amorphous germanium-selenium-sulfur (49 at.% Ge, 26 at.% Se and 25 at.% S) was studied in ML-r²SCAN+rVV10 (remark: a learned potential made the glass), where its density (d) equals 4.21 g/cm³.
Within ML-r²SCAN, CdAlCeO<sub>6</sub> (P-31c) is found to have a formation energy from the elements of -2.32 eV atom⁻¹.
a-SiN:H (41 at.% Si, 17 at.% N and 42 at.% H, mass density 1.971 g cm⁻³) was studied in ML-r²SCAN+rVV10 (remark: a learned potential made the glass), where its ΔE<sub>f</sub> equals -0.24 eV atom⁻¹.
Neutral v<sub>O</sub> in SrMo<sub>8</sub>O<sub>14</sub> (Pbam) (O-rich) was studied in ML-r²SCAN, where its defect formation energy equals 4.44 eV.